| formula | space group | functional | result |
|---|---|---|---|
| K4Li2SeS6 | No. 14 | ML-r²SCAN+rVV10 | hole eff. mass 3.4 mₑ |
| LiGa2AsSe2 | No. 119 | ML-r²SCAN+rVV10 | hole eff. mass 0.64 mₑ |
| CaYLiSe3 | No. 63 | ML-r²SCAN+rVV10 | hole eff. mass 0.86 mₑ |
| RaScAlTe4 | No. 125 | ML-r²SCAN+rVV10, without spin-orbit coupling, averaged at 300 K, over all directions | mean hole effective mass mh* 0.63 mₑ |